Estimates, from a fitted model

For each compound: ML-estimated forbidden gap [eV]; ML-estimated enthalpy of formation ΔH_f [eV/atom]
ScNiSb0.3P0.7: 0.35 -1.16
B0.97Al0.03As: 1.82 -0.16
KY0.02Er0.98Te2: 2.38 -1.56
Ga3.75Dy0.25Hg11As4Br16: 2.34 -0.65
Li2Si0.25Ge0.75F6: 9.26 -3.09
Ta11Mg5O30: 4.11 -3.11
Ba2In0.85Ga0.15SbSe5: 1.92 -1.31
ZrCa4As4: 0.94 -1.28
Sr8Si4S15: 3.84 -1.86
GeGaSe0.98S0.02 (space group R-3m): 1.44 -0.57
CrPSe2.95S0.05: 0.98 -0.43
CaTe0.1Se0.9: 3.82 -2.26
Mg2TeI: 2.85 -1.06
Nd2Hf1.92Ru0.08O7 (neodymium hafnium ruthenium oxide): 3.19 -3.77
tetragonal SrCu0.3Zn0.7SF (space group P4/nmm, #129): 2.78 -2.43
Bi2Ge2Te7: 0.15 -0.17
Sr2NCl0.9Br0.1: 2.48 -1.69
B2SbAs: 1.56 0.02
Ca2BiFeO5: 2.12 -2.31
ErIO: 4.46 -2.99
ZnSiSb2: 1.18 -0.06
CsBa0.6Sn0.4I3: 2.74 -1.54
ScAgAs2Se6: 1.14 -0.56
HfO1.8Te0.2: 2.98 -3.54